Machine-learning estimates, not calculations

formula & method & remark & work of separation (WoS) [J m⁻²] \\
\hline
Cr₂AlC(0001)/HoTl(110) stack & estimated r²SCAN+rVV10 & - & 3.28 \\
CoAl₂O₄(100)/AlP(110) stack & estimated r²SCAN+rVV10 & - & 3.04 \\
Pm-3n Mo3Si(110) on Fddd RuGa2(111) & estimated r²SCAN+rVV10 & this method failed a lab check: work of separation & 4.01 \\
RbLuSe₂(0001)/SrF₂(111) stack & estimated r²SCAN+rVV10 & - & 0.18 \\
Zn₂SnO₄(001) [spinel (100)]/Na₃OCl(100) stack & estimated r²SCAN+rVV10 & - & 1.77 \\
TiRu(111)/Cd(0001) stack & estimated r²SCAN+rVV10 & - & 2.75 \\
hexagonal YSi₂(112̄0)/YGe(001) stack & estimated r²SCAN+rVV10 & - & 1.48 \\
Al(110)/PrScO₃(101) stack & estimated r²SCAN+rVV10 & this method failed a lab check: work of separation & 1.67 \\